Estimates, from a fitted model

Columns: ML-estimated atomic volume Ω [Å³ per atom]; ML-estimated thermal conductivity [W/(m K)]; ML-estimated melting point [K]; ML-estimated Debye θ [K]; ML-estimated formation energy [eV per atom]
P321 KLiRuBr6: 29.1 0.77 600 129 -1.07
NaHGe4O9: 11.46 2.99 1200 455 -1.91
RbFe4S8: 21.3 3.82 1100 264 -0.64
CePd2As20: 21.1 3.26 920 269 -0.23
C2/c K2FePF7: 15.57 1.11 730 277 -2.78
Rb2TeH6SO10: 12.56 0.83 680 273 -1.43
Cs4HgCoCl4I4: 38.7 0.368 680 109 -1.48
SnH16S3C7: 11.38 2.07 320 227 -0.06